ML-r2SCAN meta-GGA predicts that HoRuZn2 in P21/m has an interband imaginary permittivity ε″ at 1 eV of 38.
ML-r2SCAN meta-GGA predicts that LaMgSc17 in R3m, no. 160 has an interband imaginary permittivity ε″ at 1 eV of 40.